Estimates for ideal, clean interfaces

Ti₃Se₄(101̄0) on top of ThTe(111); ML-estimated r²SCAN+rVV10; work of separation 2 J/m2
NbIr₃(100) on top of Pt₂Si₃(101̄0); ML-estimated r²SCAN+rVV10; work of separation 4.4 J/m2